{"formula": "K2USiO6", "sg": "P42/m, tetragonal", "xc": "ML-DFT (r2SCAN)", "hole mass [m_e]": 4.5}
{"formula": "La2FGaTe5", "sg": "Cmc21", "xc": "ML-r2SCAN+rVV10", "hole mass [m_e]": 0.72}
{"formula": "MgZn7O8", "sg": "F-43m", "xc": "ML-DFT (r2SCAN)", "hole mass [m_e]": 1.91}
{"formula": "FeBiMnO6", "sg": "P-31c, trigonal", "xc": "ML-DFT (r2SCAN)", "hole mass [m_e]": 3.22}
{"formula": "Tl2Ti2O7", "sg": "P21/m, monoclinic", "xc": "ML-DFT (r2SCAN)", "hole mass [m_e]": 3.11}
{"formula": "Ba4O3F2", "sg": "C2/m, monoclinic", "xc": "ML-DFT (r2SCAN)", "hole mass [m_e]": 3.9}
{"formula": "AcBiCr2O6", "sg": "R3, rhombohedral", "xc": "ML-r2SCAN+U", "hole mass [m_e]": 4.1}
{"formula": "tricalcium diantimonide (Ca3Sb2)", "sg": "C2/m, monoclinic", "xc": "ML-DFT (r2SCAN)", "hole mass [m_e]": 0.58}